| crystal | space group | case | theory | remark | result |
|---|---|---|---|---|---|
| a-Tm$_{0.6}$Ti$_{0.4}$O$_{1.7}$/ML molybdenum disulfide | - | - | ML-r2SCAN with hybrid band edges | a learned potential made the glass; this method failed a lab check; 4f levels left out | electron tunneling barrier 2.24 eV |
| ErBi$_4$S$_6$NO$_{24}$ | R3m | Er interstitial migration, ion charge: 2, path: the easiest | ML-r2SCAN on a learned potential's paths | - | migration energy barrier 1.83 eV |
| SrScO$_2$ | P2$_1$/m | - | ML-r2SCAN | - | compression modulus 101 GPa |
| NbZn | Pm-3m | (100) surface | ML-RPBE | - | RPBE ΔE$_{ads}$(*H) -0.59 eV |
| copper(001)/titanium dioxide (001) (anatase type) interface | - | - | ML-r2SCAN+rVV10 | this method failed a lab check | interfacial work of separation 1.20 J m⁻² |
| YMn4P2 | P42/mnm | (211) facet | ML-r2SCAN | - | energy of hydrogen adsorption with the regularized-restored SCAN (r²SCAN) functional -0.89 eV |
| U$_2$NCl$_3$ | C2/m | - | ML-r2SCAN+rVV10 | - | m$_h$* 8.5 m0 |
| Fm-3m DyH2(111) on 4H SiC(10-10) | - | - | ML-r2SCAN+rVV10 with HSE06 band edges | this method failed a lab check; 4f levels left out | n-type SBH 1.63 eV |